Calculated results with some random noise added

The oxygen interstitial complexed with a sulfur substitutional on carbon in 4H-silicon carbide was studied in approximate HSE06, where its pair binding energy for (S<sub>C</sub>–O<sub>i</sub>)<sup>×</sup> formed from S<sub>C</sub><sup>••</sup> + O<sub>i</sub>′′ (energy cost of separating the pair) equals 1.52 eV.
Interstitial H next to interstitial O in HfO2 (Pca21) was studied in approximate HSE06, where its pair binding energy for (H<sub>i</sub>–O<sub>i</sub>)′′′ formed from H<sub>i</sub>′ + O<sub>i</sub>′′ (energy cost of separating the pair) equals 0.19 eV.
Within approximate HSE06, Sn on In's site next to Sn on In's site in CuAu-I ordered InGaAs2 (P-4m2) (an ordered alloy) (remark: Sn_In–Sn_In(+2) can rearrange into a lower defect) is found to have a pair binding energy for neutral pair from neutral constituents (energy cost of separating the pair) of 0 eV.
The oxygen self-interstitial complexed with a titanium substitutional on zirconium in monoclinic zirconia (P2<sub>1</sub>/c) was studied in approximate HSE06, where its pair binding energy for (Ti<sub>Zr</sub>–O<sub>i</sub>)<sup>×</sup> formed from Ti<sub>Zr</sub><sup>×</sup> + O<sub>i</sub><sup>×</sup> (energy cost of separating the pair) equals -0.04 eV.
Within approximate HSE06, a nitrogen substitutional on oxygen complexed with an aluminum substitutional on indium in cubic indium oxide is found to have a pair binding energy for (Al<sub>In</sub>–N<sub>O</sub>)<sup>×</sup> formed from Al<sub>In</sub><sup>×</sup> + N<sub>O</sub><sup>×</sup> (energy cost of separating the pair) of 0.01 eV.
A platinum substitutional complexed with a boron substitutional in silicon (Si) was studied in approximate HSE06, where its pair binding energy for (B<sub>Si</sub>–Pt<sub>Si</sub>)<sup>×</sup> formed from B<sub>Si</sub>′ + Pt<sub>Si</sub><sup>•</sup> (energy cost of separating the pair) equals 0.48 eV.
Within approximate HSE06, an oxygen substitutional on nitrogen complexed with an aluminum substitutional on silicon in beta-silicon nitride is found to have a pair binding energy for Fermi energy at the valence band edge (energy cost of separating the pair) of 0.64 eV.
Within approximate HSE06, the hydrogen interstitial complexed with a nitrogen substitutional on sulfur in 2H-molybdenum disulfide is found to have a pair binding energy for Fermi energy at the valence band edge (energy cost of separating the pair) of 2.33 eV.
Within approximate HSE06, C on O's site next to interstitial Cu in alpha-quartz SiO2 (P3221) is found to have a pair binding energy for Fermi energy at mid-gap (energy cost of separating the pair) of 1.95 eV.
Ca on Al's site next to F on O's site in α-Al2O3 (R-3c) was studied in approximate HSE06, where its pair binding energy for (Ca<sub>Al</sub>–F<sub>O</sub>)<sup>••</sup> formed from Ca<sub>Al</sub><sup>•</sup> + F<sub>O</sub><sup>•</sup> (energy cost of separating the pair) equals 0.34 eV.
A magnesium vacancy complexed with a lithium substitutional on magnesium in magnesium oxide (MgO) was studied in approximate HSE06, where its pair binding energy for neutral pair from neutral constituents (energy cost of separating the pair) equals 1.26 eV.
Within approximate HSE06, a silicon substitutional on hafnium complexed with a gallium substitutional on hafnium in HZO (HfZrO<sub>4</sub>) (Pc) (ordered mixed crystal) is found to have a pair binding energy for (Ga<sub>Hf</sub>–Si<sub>Hf</sub>)′ formed from Ga<sub>Hf</sub>′ + Si<sub>Hf</sub><sup>×</sup> (energy cost of separating the pair) of 0.81 eV.
Within approximate HSE06, the lithium interstitial complexed with a lithium substitutional on gallium in gallium nitride (GaN) is found to have a pair binding energy for (Li<sub>Ga</sub>–Li<sub>i</sub>)<sup>×</sup> formed from Li<sub>Ga</sub>′ + Li<sub>i</sub><sup>•</sup> (energy cost of separating the pair) of 1.34 eV.
An yttrium substitutional on germanium complexed with a hafnium substitutional on germanium in hexagonal germanium dioxide was studied in approximate HSE06 (remark: Hf_Ge–Y_Ge(-1) is lower with its parts further apart; Y_Ge can rearrange into a lower defect), where its pair binding energy for Fermi energy at the conduction band edge (energy cost of separating the pair) equals -0.27 eV.
B on Be's site next to a vacancy of O in wurtzite BeO (P63mc) was studied in approximate HSE06 (remark: B_Be–v_O can rearrange into a lower defect), where its pair binding energy for (B<sub>Be</sub>–V<sub>O</sub>)<sup>•••</sup> formed from B<sub>Be</sub><sup>•</sup> + V<sub>O</sub><sup>••</sup> (energy cost of separating the pair) equals -1.29 eV.
Within approximate HSE06, Hf on In's site next to a vacancy of Ga in InGaZnO4 (P2/m) (an ordered alloy) (remark: Hf_In–v_Ga(+3) can rearrange into a lower defect; the host may rearrange around Hf_In–v_Ga(+3); Hf_In–v_Ga can rearrange into a lower defect; the host may rearrange around v_Ga(0); v_Ga can rearrange into a lower defect) is found to have a pair binding energy for Fermi energy at the valence band edge (energy cost of separating the pair) of 1.12 eV.
Within approximate HSE06, a scandium vacancy complexed with a magnesium substitutional on scandium in cubic scandium oxide (Ia-3) (remark: Mg_Sc–v_Sc(-4) may not be converged) is found to have a pair binding energy for Fermi energy at mid-gap (energy cost of separating the pair) of -0.47 eV.
Within approximate HSE06, an yttrium substitutional on aluminum complexed with an oxygen substitutional on nitrogen in aluminum nitride (AlN) is found to have a pair binding energy for Fermi energy at the valence band edge (energy cost of separating the pair) of 0.39 eV.
F on O's site next to Nb on Ti's site in rutile TiO2 (P42/mnm) was studied in approximate HSE06 (remark: sensitive to the host's soft mode), where its pair binding energy for (F<sub>O</sub>–Nb<sub>Ti</sub>)<sup>×</sup> formed from F<sub>O</sub><sup>×</sup> + Nb<sub>Ti</sub><sup>×</sup> (energy cost of separating the pair) equals -0.39 eV.
A gallium vacancy complexed with a nitrogen substitutional on arsenic in gallium arsenide (GaAs) was studied in approximate HSE06 (remark: v_Ga can rearrange into a lower defect), where its pair binding energy for (N<sub>As</sub>–V<sub>Ga</sub>)′ formed from N<sub>As</sub><sup>×</sup> + V<sub>Ga</sub>′ (energy cost of separating the pair) equals 0.49 eV.
A sulfur substitutional on oxygen complexed with a chlorine substitutional on oxygen in monoclinic gallium oxide was studied in approximate HSE06 (remark: Cl_O–S_O(+5) may not be converged; S_O(+4) may not be converged; the host may rearrange around S_O(+4)), where its pair binding energy for (Cl<sub>O</sub>–S<sub>O</sub>)<sup>•••••</sup> formed from Cl<sub>O</sub><sup>•</sup> + S<sub>O</sub><sup>••••</sup> (energy cost of separating the pair) equals -0.84 eV.
Within approximate HSE06, a zirconium substitutional on yttrium complexed with a zirconium substitutional on yttrium in cubic yttrium oxide is found to have a pair binding energy for (Zr<sub>Y</sub>–Zr<sub>Y</sub>)′′ formed from Zr<sub>Y</sub>′ + Zr<sub>Y</sub>′ (energy cost of separating the pair) of -0.1 eV.
An oxygen substitutional on nitrogen complexed with a boron-on-nitrogen antisite defect in h-boron nitride was studied in approximate HSE06, where its pair binding energy for (B<sub>N</sub>–O<sub>N</sub>)<sup>•</sup> formed from B<sub>N</sub><sup>×</sup> + O<sub>N</sub><sup>•</sup> (energy cost of separating the pair) equals 0.37 eV.
A strontium substitutional on lanthanum complexed with a silicon substitutional on aluminum in rhombohedral perovskite lanthanum aluminate was studied in approximate HSE06, where its pair binding energy for neutral pair from neutral constituents (energy cost of separating the pair) equals 5.27 eV.